Values estimated by a neural network for known or invented materials:

Formula; Functional; Remark; Tensile modulus [GPa]
non-crystalline Ag33Sb9S58 (at.%); ML-r2SCAN+rVV10; a learned potential made the glass; 32.4
amorphous Zr52Ni48 oxide; ML-r2SCAN+rVV10; a learned potential made the glass; 128
non-crystalline Al2O3–PbO (66.7 mol% Al2O3, 33.3 mol% PbO); ML-r2SCAN+rVV10; a learned potential made the glass; 98
non-crystalline Ta2O5–Ga2O3 (87 mol% Ta2O5, 13 mol% Ga2O3); ML-r2SCAN+rVV10; a learned potential made the glass; 90
a-Mn39Co36B25 (at.%); ML-r2SCAN; "a learned potential made the glass; the modulus is about 15% above a fully relaxed glass's"; 177
amorphous Pb65La24Hf11 oxide; ML-r2SCAN+rVV10; a learned potential made the glass; 42.6
amorphous Hf79Zr21 oxide; ML-r2SCAN+rVV10; a learned potential made the glass; 149
non-crystalline Al0.58Si0.42O0.86N0.57; ML-r2SCAN+rVV10; a learned potential made the glass; 174
non-crystalline La2O3–Ta2O5–WO3–GeO2 (46.3 mol% La2O3, 19 mol% Ta2O5, 21.5 mol% WO3, 13.2 mol% GeO2); ML-r2SCAN+rVV10; a learned potential made the glass; 75
non-crystalline Nb0.52Zr0.48O1.53N0.48; ML-r2SCAN+rVV10; a learned potential made the glass; 131
non-crystalline Al2O3–Y2O3–SrO–HfO2 (39.8 mol% Al2O3, 22.8 mol% Y2O3, 19.5 mol% SrO, 17.9 mol% HfO2); ML-r2SCAN+rVV10; a learned potential made the glass; 113
non-crystalline Fe66Zr5P5Te24 (at.%); ML-r2SCAN; "a learned potential made the glass; the modulus is about 15% above a fully relaxed glass's"; 72
a-Au81Hf10Zn9 (at.%); ML-r2SCAN; "a learned potential made the glass; the modulus is about 15% above a fully relaxed glass's"; 74
non-crystalline SiO2–ZrO2–Ta2O5 (83.3 mol% SiO2, 12.5 mol% ZrO2, 4.2 mol% Ta2O5); ML-r2SCAN+rVV10; a learned potential made the glass; 66
non-crystalline Nb2O5–HfO2–Al2O3–SnO2 (54.5 mol% Nb2O5, 23.1 mol% HfO2, 10.7 mol% Al2O3, 11.6 mol% SnO2); ML-r2SCAN+rVV10; a learned potential made the glass; 85
non-crystalline Ge26As11Sb20Se43 (at.%); ML-r2SCAN+rVV10; a learned potential made the glass; 26.0
amorphous Si81Ba19 oxynitride with 20% N; ML-r2SCAN+rVV10; a learned potential made the glass; 75
non-crystalline Sc2O3–SnO2–GeO2–Ga2O3 (42 mol% Sc2O3, 33.3 mol% SnO2, 21.7 mol% GeO2, 2.9 mol% Ga2O3); ML-r2SCAN+rVV10; a learned potential made the glass; 125
non-crystalline TiO2–SiO2–Nb2O5–La2O3 (47.5 mol% TiO2, 42 mol% SiO2, 5 mol% Nb2O5, 5.5 mol% La2O3); ML-r2SCAN+rVV10; a learned potential made the glass; 83
non-crystalline TiO2–BaO–La2O3–SrO (51.9 mol% TiO2, 28.7 mol% BaO, 10.5 mol% La2O3, 8.8 mol% SrO); ML-r2SCAN+rVV10; a learned potential made the glass; 69
non-crystalline TiO2–HfO2–Al2O3 (64.2 mol% TiO2, 28.9 mol% HfO2, 7 mol% Al2O3); ML-r2SCAN+rVV10; a learned potential made the glass; 135
non-crystalline SiO2–ZnO–B2O3 (70.2 mol% SiO2, 23.4 mol% ZnO, 6.4 mol% B2O3); ML-r2SCAN+rVV10; a learned potential made the glass; 56
a-Fe52Sc35B13 (at.%); ML-r2SCAN; "a learned potential made the glass; the modulus is about 15% above a fully relaxed glass's"; 92
non-crystalline Lu2O3–SiO2–ZrO2–TiO2 (47.1 mol% Lu2O3, 30.9 mol% SiO2, 11.8 mol% ZrO2, 10.3 mol% TiO2); ML-r2SCAN+rVV10; a learned potential made the glass; 110